Surrogate-model predictions

tetragonal ZnF$_{2}$(110) grown on monoclinic HfSe$_{3}$(001); ML-estimated r2SCAN+rVV10; work of interfacial separation 0.3 J/m^2
rhombohedral B(01-12) deposited on hexagonal BaNiO3(11-20); ML-estimated r2SCAN+rVV10; work of interfacial separation 2.8 J/m^2
hexagonal ThNi$_{2}$(10$\bar{1}$1) grown on trigonal MgO$_{2}$H$_{2}$(0001); ML-estimated r2SCAN+rVV10 (remark: this method failed a lab check: work of separation); work of interfacial separation 0.9 J/m^2
cubic KMgF$_{3}$(100) grown on hexagonal MoSe$_{2}$(0001); ML-estimated r2SCAN+rVV10; work of interfacial separation 0.4 J/m^2
P-3m1 CaMg2N2(10-11) on I-42d CdSiAs2(110); ML-estimated r2SCAN+rVV10; work of interfacial separation 0.7 J/m^2
cubic YbIn(100) grown on orthorhombic Pd$_{3}$S(001); ML-estimated r2SCAN+rVV10; work of interfacial separation 3.2 J/m^2
cubic PdGa(110) grown on cubic ThTe(111); ML-estimated r2SCAN+rVV10; work of interfacial separation 3 J/m^2
orthorhombic Mo$_{2}$C(111) grown on orthorhombic Ag$_{2}$GeO$_{3}$(001); ML-estimated r2SCAN+rVV10 (remark: this method failed a lab check: work of separation); work of interfacial separation 3.1 J/m^2
P63/mmc NiSb(10-10) on P-421c Pd4S(100); ML-estimated r2SCAN+rVV10; work of interfacial separation 2.8 J/m^2
P-3m1 Ni2In3(01-11) on P6/mmm VB2(10-12); ML-estimated r2SCAN+rVV10; work of interfacial separation 3.1 J/m^2
Pb(001)/diamond-type C(110); ML-estimated r2SCAN+rVV10 (remark: this method failed its lab check); work of separation (WoS) 1.8 J/m^2
hexagonal Os(0001) grown on cubic LaRu$_{2}$(100); ML-estimated r2SCAN+rVV10; work of interfacial separation 4.1 J/m^2
cubic VN(100) grown on orthorhombic Na$_{2}$PtO$_{2}$(010); ML-estimated r2SCAN+rVV10 (remark: this method failed a lab check: work of separation); work of interfacial separation 1 J/m^2
Cmcm LaRh(010) on P42/mnm IrO2(110); ML-estimated r2SCAN+rVV10; work of interfacial separation 3.3 J/m^2
hexagonal TiSe(10$\bar{1}$0) grown on TiSi$_{2}$(001) (Cmcm); ML-estimated r2SCAN+rVV10; work of interfacial separation 1.8 J/m^2
orthorhombic Ti$_{6}$Ge$_{5}$(010) grown on orthorhombic Cr$_{3}$C(011); ML-estimated r2SCAN+rVV10; work of interfacial separation 4.9 J/m^2
tetragonal PtS(100) grown on rhombohedral RbDyS$_{2}$(0001); ML-estimated r2SCAN+rVV10; work of interfacial separation 0.7 J/m^2
monoclinic ZrTe$_{3}$(001) grown on hexagonal TiB$_{2}$(0001); ML-estimated r2SCAN+rVV10; work of interfacial separation 2.8 J/m^2
Pnma ThS2(011) on Aea2 Si2CN4(100); ML-estimated r2SCAN+rVV10; work of interfacial separation 1 J/m^2
tetragonal CuPN$_{2}$(110) grown on rhombohedral SnSb$_{2}$Te$_{4}$(0001); ML-estimated r2SCAN+rVV10; work of interfacial separation 0.5 J/m^2
Zr(0001)/Na$_{2}$O(111); ML-estimated r2SCAN+rVV10 (remark: this method failed a lab check: a work of adhesion's change between two substrates); work of separation (WoS) 0.7 J/m^2
cubic V$_{3}$Sn(110) grown on cubic Co$_{2}$FeAl(110); ML-estimated r2SCAN+rVV10; work of interfacial separation 5 J/m^2
cubic YH$_{2}$(111) grown on cubic HoTe(100); ML-estimated r2SCAN+rVV10; work of interfacial separation 1 J/m^2
tetragonal TaMoN(001) grown on hexagonal Dy(10$\bar{1}$0); ML-estimated r2SCAN+rVV10; work of interfacial separation 2.3 J/m^2
hexagonal CaIn$_{2}$P$_{2}$(0001) grown on monoclinic As$_{2}$Te$_{3}$(001); ML-estimated r2SCAN+rVV10; work of interfacial separation 1 J/m^2
cubic ThRh$_{3}$(100) grown on hexagonal Ti$_{3}$Al(0001); ML-estimated r2SCAN+rVV10; work of interfacial separation 5.7 J/m^2
Immm V3B4(001) on P63/mmc AuSn(0001); ML-estimated r2SCAN+rVV10; work of interfacial separation 3.3 J/m^2
Bi(0001)/Mg-terminated MgB$_{2}$(0001); ML-estimated r2SCAN+rVV10 (remark: this method has passed no lab check, and failed one on pairs that react); work of separation (WoS) 1 J/m^2
cubic Li(111) grown on cubic CsCl(100); ML-estimated r2SCAN+rVV10 (remark: this method failed a lab check: work of separation); work of interfacial separation 0.4 J/m^2
CuZn(110) on MoSi-ended Mo3Si(001) (A15 structure); ML-estimated r2SCAN+rVV10 (remark: this method has passed no lab check, and failed one on pairs that react); work of separation (WoS) 3.2 J/m^2
P-3m1 CaI2(0001) on C2/c ZrMo2O8(20-1); ML-estimated r2SCAN+rVV10; work of interfacial separation 0.3 J/m^2
hexagonal Sc$_{2}$O$_{2}$S(0001) grown on rhombohedral Ba$_{2}$BiSbO$_{6}$(0001); ML-estimated r2SCAN+rVV10; work of interfacial separation 0.6 J/m^2